Approximate values: calculated results with some random noise added.

Method: approximate PBE0; property: transition level below conduction band (+3/+2); structure: a tungsten-on-indium substitution in bixbyite In2O3 (Ia-3, cubic) (remark: at or just beyond a band edge in HSE06); value: 0.92 eV.
If approximate HSE is used for a molybdenum-on-tungsten substitution next to an interstitial hydrogen atom in tungstenite (WS2) (P6_3/mmc, hexagonal), the resulting transition level below conduction band (+1/0) is 0.90 eV.
Applied to a strontium vacancy defect next to a strontium vacancy defect in antiferrodistortive SrTiO3 (remark: sensitive to the host's soft mode; the perfect host can distort, which the reference lacks; the host may rearrange around v_Sr–v_Sr(-1); v_Sr–v_Sr(-4) may not be converged), approximate HSE gives the transition level below conduction band (-1/-4) as about 2.82 eV.
In the case of a carbon-on-aluminum substitution next to a zirconium-on-aluminum substitution in sapphire (Al2O3) (remark: C_Al–Zr_Al(0) has rearranged away from the named sites; C_Al–Zr_Al(-2) has rearranged away from the named sites; the host may rearrange around C_Al–Zr_Al(-2)), the transition level below conduction band (0/-2) from approximate HSE is about 1.96 eV.
Here the transition level below conduction band (0/-1) for a substitutional gallium atom next to an interstitial carbon atom in diamond cubic Si (Fd-3m, cubic) is given by approximate HSE as 0.2 eV.
Entry for a phosphorus-on-silicon substitution next to a nitrogen vacancy defect in β-Si3N4 (remark: P_Si–v_N can rearrange into a lower defect): approximate HSE transition level below conduction band (0/-3) = about 1.5 eV.
Based on approximate HSE, the transition level below conduction band (+2/0) for As on Si's site next to interstitial H in zinc-blende SiGe (F-43m, an ordered alloy) (remark: As_Si–H_i(0) can rearrange into a lower defect; As_Si–H_i can rearrange into a lower defect) is estimated at about 1.3 eV.
As for C on Si's site next to a vacancy of Si in 4H-SiC (P63mc) (remark: C_Si–v_Si(-4) may not be converged; C_Si–v_Si can rearrange into a lower defect; at or just beyond a band edge in HSE06), the transition level below conduction band (-3/-4) with approximate HSE comes out at 0.18 eV.
The approximate HSE number for the transition level below conduction band (-2/-4) of Al on Hf's site next to W on Hf's site in HfZrO4 (Pc, an ordered alloy) (remark: some electrons of Al_Hf–W_Hf(-4) may be the host's own; Al_Hf–W_Hf(-4) may not be converged) is about 0.02 eV.
The approximate HSE prediction for the transition level below conduction band (+5/+4) of a nitrogen-on-oxygen substitution next to a titanium-on-hafnium substitution in zircon-type HfSiO4 (remark: N_O–Ti_Hf(+5) may not be converged; N_O–Ti_Hf(+4) may not be converged; the host may rearrange around N_O–Ti_Hf(+4); the host may rearrange around N_O–Ti_Hf(+5)) is 7.03 eV.
For reference, the approximate HSE transition level below conduction band (-1/-2) for vanadium (V, which isn't a vacancy) on Si's site next to interstitial H in 4H-SiC (P63mc) is 0.8 eV.
For a carbon-on-oxygen substitution next to an interstitial copper atom in corundum (Al2O3) (remark: a level of C_O–Cu_i may be missing), the transition level below conduction band (0/-1) expected from approximate HSE is about 3.1 eV.
Note that the approximate HSE transition level below conduction band (+1/-1) for an aluminum-on-silicon substitution next to an yttrium-on-hafnium substitution in HfSiO4 (I4_1/amd, tetragonal) (remark: the host may rearrange around Al_Si–Y_Hf(+1)) is about 6.8 eV.
